| Crystal | Space group | System | Functional | Remark | Result |
|---|---|---|---|---|---|
| KTaO3/BaZrO3 heterostructure, pseudomorphic on K0.5Ag0.5NbO3(001) | - | - | an ML model of a dielectric-dependent hybrid + SOC | this method failed a lab check | hole barrier from the first layer into the second 0.06 eV |
| MgCd2P2 | I-42m | - | ML-DFT-r2SCAN | without LO-TO splitting | top optical phonon 329 cm-1 |
| MgHfB4 | P6/mmm | (10-10) surface | ML-DFT-r2SCAN | - | adsorption energy of F by r2SCAN -2.72 eV |
| Sr6Co9Te2Se4O9 | Pbam | at 300 K | ML-DFT-r2SCAN | - | isotopically pure lattice thermal conductivity 2.00 W/(m K) |